# Approximate values from a learned model for possibly hypothetical materials (not first-principles results)

amorphous Si53Al33Sc14 oxide / ML-r²SCAN (remark: a learned potential made the glass) / energy of formation: -3.07 eV per atom
(001)-oriented intermetallic NiCuAl2 surface (#59) / ML-RPBE / DFT-RPBE OH adsorption energy: -0.66 eV
Pt2Ga3/GaSb(001) metal-semiconductor junction / ML-r²SCAN / interfacial energy: 0.64 J/m2
Y2O2Se (P63/mmc) / ML-r²SCAN / mh: 0.89 m₀
Au3Mg on top of a-Al2O3 / ML-r²SCAN (remark: a learned potential made the glass) / work per unit area to separate the interface without relaxation: 1.32 J/m2
intermetallic Hf4NbZn3 (#123), Zn and Hf on each other's sites, charge: 0 / ML-r²SCAN / swap energy ΔE_swap for two nearby atoms: 1.09 eV
PtRu15Si16 (Fm-3m) / ML-r²SCAN / shear modulus of elasticity: 108 GPa
amorphous Sb55As4Se41 / ML-r2SCAN+rVV10 (remark: a learned potential made the glass) / ρ: 5.58 g/cm3
anti-anatase-type Mo2N(101) with a Pt(001) overlayer / ML-r2SCAN+rVV10 (remark: this method failed a lab check) / reversible work per unit area to separate the interface into two free surfaces: 4.12 J/m2
amorphous La0.5Dy0.5O0.91N0.39 on GaN / ML-r2SCAN with hybrid band edges (remark: a learned potential made the glass; this method failed a lab check; 4f levels left out) / electron barrier height: 0.72 eV
CaY4As4Te (#87) / ML-r²SCAN / shear modulus of elasticity: 49.0 GPa
intermetallic Au4Rh3Zn (#139) / ML-r²SCAN / shear modulus of elasticity: 45.9 GPa
thorium titanium cobalt carbide (Th2Ti4Co5C3) (#109), (100) surface / ML-r2SCAN+rVV10 / γ_surf: 2.19 J/m2
Bi2GeTeO8 (#2) / ML-r²SCAN / electronic dielectric constant: 4.96
Zr4FeC3 (P63/mmc), (11-20) surface / an ML model of the study of adsorption in HSE06+D4 (starting from r2SCAN's structures) / O adsorption energy (HSE06+D4): -2.93 eV
stack of two SrB2S6 monolayers / ML-r2SCAN+rVV10 (remark: this method failed a lab check) / energy per unit area required to separate the layers: 0.344 J/m2
Zr4Ti4Co4IrPt2 (#12) / ML-r²SCAN / predicted electronic band gap: 0.00 eV
manganese indium vanadium oxide (Mn2InVO6) (#146) / ML-r2SCAN+U / shear modulus of elasticity: 59 GPa
intermetallic Pd4CuZr3 (#123) / ML-r²SCAN / E_form: -0.60 eV per atom
strontium aluminum carbide (SrAlC) (#63), neutral carbon vacancy defect, at the C-rich extreme / ML-r2SCAN+rVV10 / defect formation energy: 1.68 eV
Sn0.03125Ge0.96875–Zn0.375Cd0.25Mg0.375S heterointerface on Si0.03125Ge0.96875(001) / ML-HSE06 + spin-orbit coupling (remark: this method failed a lab check) / valence band offset Ev(first layer) − Ev(second layer): 2.34 eV
Mg3Ni4ZnSnGe3 (P4/nmm) / ML-r²SCAN / compression modulus: 99 GPa
β-Al0.75In0.5Ga0.75O3–β-Ga2O3 heterointerface on β-Al0.25In0.25Ga1.5O3(001) / an ML model of a dielectric-dependent hybrid + spin-orbit coupling (remark: this method failed a lab check) / conduction band offset Ec(second layer) − Ec(first layer): -0.11 eV
YAg3P2S8 (#21) / ML-r²SCAN / predicted electronic band gap: 1.99 eV